Crystal, Method, Remark, Energy of formation ΔEf [eV atom⁻¹]
"amorphous Al22N33H45 (at.%, mass density 2.346 g cm⁻³)", ML-r2SCAN+rVV10, a learned potential made the glass, -0.85
amorphous Fe56Ta35B9 (at.%), ML-r²SCAN, a learned potential made the glass, 0.09
amorphous Si18Sb76Se6 (at.%), ML-r2SCAN+rVV10, a learned potential made the glass, 0.13
amorphous Pb50Te31Se12S7, ML-r2SCAN+rVV10, a learned potential made the glass, -0.30